Estimates, from a fitted model

Specification: ML-estimated refractive index of NaGd(WO₄)₂, 2.05